Values estimated by a neural network for materials that may not exist.

GaSb$_{8}$Te$_{7}$Au$_{16}$ (space group P-4m2) by ML-DFT (r2SCAN) → −Re(ε)/Im(ε) at a wavelength of 633 nm 0.34
Co$_{2}$Ag$_{4}$Au$_{3}$ (space group C2/m) by ML-DFT (r2SCAN) → −Re(ε)/Im(ε) at a wavelength of 633 nm 0.77
YOs$_{3}$B$_{2}$ (space group P6/mmm) by ML-DFT (r2SCAN) → −Re(ε)/Im(ε) at a wavelength of 633 nm 0.49
Cr$_{3}$CoGe$_{16}$Mo$_{3}$Pd (space group C2/m) by ML-DFT (r2SCAN) → −Re(ε)/Im(ε) at a wavelength of 633 nm 0.00
La$_{5}$Pd$_{2}$Ta$_{5}$ (space group C2/m) by ML-DFT (r2SCAN) → −Re(ε)/Im(ε) at a wavelength of 633 nm 0.26
Mg$_{5}$Au$_{2}$Ga (space group Pbca) by ML-DFT (r2SCAN) → −Re(ε)/Im(ε) at a wavelength of 633 nm 1.05
Ni$_{6}$ZnSb (space group I4/m) by ML-DFT (r2SCAN) → −Re(ε)/Im(ε) at a wavelength of 633 nm 0.58
Sr$_{2}$Y$_{3}$Cu$_{2}$Si$_{3}$Au$_{9}$ (space group Cmmm) by ML-DFT (r2SCAN) → −Re(ε)/Im(ε) at a wavelength of 633 nm 0.30
La$_{5}$Ru$_{4}$Ag (space group P4/mmm) by ML-DFT (r2SCAN) → −Re(ε)/Im(ε) at a wavelength of 633 nm 0.09
ZrSn$_{3}$P$_{4}$ (space group P3m1) by ML-DFT (r2SCAN) → −Re(ε)/Im(ε) at a wavelength of 633 nm 0.04
Ni$_{5}$Zn$_{2}$Sb (space group I4/mmm) by ML-DFT (r2SCAN) → −Re(ε)/Im(ε) at a wavelength of 633 nm 0.54
TiCr$_{2}$Pd$_{3}$Pt$_{9}$ (space group P3) by ML-DFT (r2SCAN) → −Re(ε)/Im(ε) at a wavelength of 633 nm 0.33
TaGaZn (space group P4/nmm) by ML-DFT (r2SCAN) → −Re(ε)/Im(ε) at a wavelength of 633 nm 0.00
SrYPt$_{2}$ (space group Pmn2$_{1}$) by ML-DFT (r2SCAN) → −Re(ε)/Im(ε) at a wavelength of 633 nm 0.02
Sc$_{3}$Zn$_{18}$Fe$_{28}$Tc$_{2}$ (space group Fmmm) by ML-DFT (r2SCAN) → −Re(ε)/Im(ε) at a wavelength of 633 nm 0.25
WPt$_{2}$Hf$_{2}$ (space group I4/mmm) by ML-r2SCAN+rVV10 → −Re(ε)/Im(ε) at a wavelength of 633 nm 0.03
Ca2AcMg2Fe4Ge7 (space group P3m1) by ML-DFT (r2SCAN) → −Re(ε)/Im(ε) at a wavelength of 633 nm 0.01
YInGe$_{2}$ (space group P4/mmm) by ML-DFT (r2SCAN) → −Re(ε)/Im(ε) at a wavelength of 633 nm 0.86
NiRh$_{2}$Pd (space group P4/mmm) by ML-DFT (r2SCAN) → −Re(ε)/Im(ε) at a wavelength of 633 nm 0.90
Sr$_{2}$Rh$_{3}$PdSb$_{4}$ (space group P-4m2) by ML-DFT (r2SCAN) → −Re(ε)/Im(ε) at a wavelength of 633 nm 0.52
YMg$_{9}$Ge$_{3}$ (space group C2/m) by ML-DFT (r2SCAN) → −Re(ε)/Im(ε) at a wavelength of 633 nm 0.37
BaSrIn$_{4}$ (space group P-6m2) by ML-DFT (r2SCAN) → −Re(ε)/Im(ε) at a wavelength of 633 nm 0.24
Mg2Pd9La (space group P4/mmm) by ML-DFT (r2SCAN) → −Re(ε)/Im(ε) at a wavelength of 633 nm 0.02
Ti4AlMo2Pd (space group Pmmn) by ML-DFT (r2SCAN) → −Re(ε)/Im(ε) at a wavelength of 633 nm 0.05